Values estimated by a neural network for materials that may not exist (not calculations):

Crystal  Space group  System  Functional  Remark  Result
CsH(110) (Fm-3m) grown on InP(110) (F-43m)  -  -  ML-r2SCAN+rVV10 with HSE06 band edges  -  VBM of CsH relative to InP -1.26 eV
AlTi4N3(0001) (P6_3/mmc)/SrTe(100) (Fm-3m) contact  -  -  ML-r2SCAN+rVV10 with HSE06 band edges  this method failed a lab check  electron Schottky barrier -0.05 eV
SnGeS3  Pnma, orthorhombic  (100) face  ML-r2SCAN  -  E_vac − E_VBM 5.65 eV
Al9C2N4  P-3c1, trigonal  (0001) face  ML-PBEsol  -  vacuum work function 4.08 eV
Y2Mn2CoSe2  P-4m2  -  ML-r2SCAN  -  shear modulus G 45.0 GPa
melt-quenched amorphous Se-Ta-Sn (11 at.% Ta and 8 at.% Sn, balance Se)  -  -  ML-r2SCAN  a learned potential made the glass  ε_s 12.2
Y2RuPt  Fm-3m  -  ML-r2SCAN  -  formation enthalpy -0.81 eV per atom
Zn(0001) (P6_3/mmc) on top of Mg3NF3(100) (Pm-3m)  -  -  ML-r2SCAN+rVV10  this method failed a lab check  work of separation W_sep 0.74 J m-2